Al4SnSb2Te (I-4) (temperature: 300) was studied in ML-r2SCAN+rVV10, where its isotropic average of the lattice thermal conductivity tensor at room temperature without isotopic disorder (phonon Boltzmann equation, r2SCAN meta-GGA) equals 25.5 W/(m·K).

Ba2Mg2CuP3 (P63/mmc) (T = 300 K) was studied in ML-DFT-r2SCAN, where its isotopically pure κ_ph equals 3.23 W/(m·K).

Within ML-DFT-r2SCAN, Ra3ZnTiWO9 (P63mc) (T = 300 K) is found to have an isotopically pure κ_ph of 2.22 W/(m·K).

Within ML-r2SCAN+rVV10, Ca3B2N4 (Pnma) (at 300 K) is found to have an isotopically pure κ_ph of 2.64 W/(m·K).